# Values estimated by a neural network (not calculations)

ML-r2SCAN run on BiIn₄P₃O₁₆ (P-1) finished: shear modulus = 52 GPa
ML-r2SCAN run on a-HfO₂ with a ZnPt metal gate (remark: a learned potential made the glass) finished: unrelaxed work of separation = 1.51 J/m²